A fitted model's guesses for possibly hypothetical materials (not first-principles results).

Within ML-r2SCAN, a dilute Cu solute in Mn (space group P63/mmc) is found to have a solution energy relative to the elemental solute of -0.01 eV.
Ge₄Mg₁₀Si₂Sr₃W₅ (space group P2₁/c) was studied in ML-r2SCAN, where its shear modulus of elasticity equals 46.8 GPa.
Within ML-r²SCAN+rVV10, Cl₆LaRbSr (space group P3̄1c) is found to have an effective mass of holes of 10.5 mₑ.
Within ML-r²SCAN with HSE06 band edges, V_Al in Al₂KNaTe₄ (space group P4/mcc) (optimal growth conditions for forming the defect) (remark: further charges may be stable) is found to have a defect formation energy with E_F halfway between the VBM and CBM of 1.65 eV.
Within ML-r²SCAN+rVV10, a-Si–C–O (9 at.% Si, 84 at.% C and 7 at.% O, 2.721 g/cm3) (remark: a learned potential made the glass) is found to have an energy of formation from the elements of 0.31 eV per atom.
the KTaO₃–AgTaO₃ heterointerface on Sr₀.₅Pb₀.₅HfO₃(001) was studied in an ML model of a dielectric-dependent hybrid with spin–orbit coupling (remark: this method failed a lab check), where its VBO (first layer relative to the second layer) equals -0.42 eV.
Within an ML model of a dielectric-dependent hybrid with spin–orbit coupling, the LaLuO₃–NaSbO₃ heterointerface on PbZr₀.₂₅Sn₀.₇₅O₃(001) (remark: this method failed a lab check) is found to have a VBO (first layer relative to the second layer) of 0.81 eV.
CTh₂ (space group P3̄m1) was studied in ML-r²SCAN+rVV10, where its predicted bandgap equals 0.00 eV.
SrSn0.75Ti0.25O3/BaTiO3 on Ba0.5Pb0.5TiO3(001) was studied in an ML model of a dielectric-dependent hybrid with spin–orbit coupling (remark: this method failed a lab check), where its CBO (second layer relative to the first layer) equals -1.39 eV.
Within ML-r²SCANh, Cu₄GaS₇SnY (space group P1̄) is found to have a predicted bandgap of 1.33 eV.
Within ML-r2SCAN, AgLaSc (space group R3m) is found to have a shear modulus of elasticity of 17.0 GPa.
A dilute Au solute in Ir (space group Fm-3m) was studied in ML-r2SCAN, where its solution energy relative to the elemental solute equals 1.44 eV.
Within ML-r2SCAN, a (0001)-oriented Bi₃Sb surface (space group R3m) is found to have a surface energy σ of 0.20 J m⁻².
Y3Zn4Si4 (space group Immm) was studied in ML-r2SCAN, where its heat of formation equals -0.57 eV per atom.
a (210)-oriented CFe₃Zr surface (space group Pm3̄m) was studied in ML-BEEF-vdW, on RPBE's structures, where its CO adsorption energy (BEEF-vdW) equals -2.29 eV.
Within ML-r²SCAN+rVV10, a-Ga–In–Te (26 at.% Ga, 5 at.% In and 69 at.% Te) (remark: a learned potential made the glass) is found to have an energy of formation from the elements of -0.20 eV per atom.
Within ML-HSE06 with spin–orbit coupling, the In₀.₁₂₅Ga₀.₈₇₅As₀.₆₂₅Sb₀.₃₇₅–InAs₁₋ₓPₓ (x = 0.875) heterointerface on InP(001) (remark: this method failed a lab check) is found to have a CBO (second layer relative to the first layer) of -0.05 eV.
Within ML-r²SCAN+rVV10, a (100)-oriented Ba₂HoInO₅ surface (space group Cmc2₁) (from the bulk band edges) (remark: 4f levels left out) is found to have a VBM depth below vacuum of 4.48 eV.
Within ML-r2SCAN, a (401̄)-oriented LaLi₃Pd₂ surface (space group C2/m) is found to have a work function φ of 2.85 eV.
AuGeRbSe₄ (space group P4₂/mnm) was studied in ML-r2SCAN, where its bulk elastic modulus equals 13.5 GPa.
B₂HfN₂WZr₂ (space group Amm2) was studied in ML-r2SCAN, where its bulk elastic modulus equals 270 GPa.
amorphous Al71Ni15Y14 oxynitride with 50% N was studied in ML-r²SCAN+rVV10 (remark: a learned potential made the glass), where its gravimetric density equals 3.76 g/cm³.
Within ML-r2SCAN, GeLa₂N (space group Cmcm) is found to have a plasma frequency of 2.64 eV.
Tl4Ru2OCl10 (space group P21) was studied in ML-r²SCAN+rVV10, where its conduction-band effective mass equals 19.1 mₑ.